{"formula": "hexagonal InGaO₃ (0001)/trigonal La₂O₂Se (011̄1) interface", "xc": "ML-r²SCAN+rVV10", "remark": "this method failed a lab check", "work of separation [J/m²]": 1.11}
{"formula": "cubic TiIr₃ (100)/cubic ScN (100) interface", "xc": "ML-r²SCAN+rVV10", "remark": "this method failed a lab check", "work of separation [J/m²]": 2.48}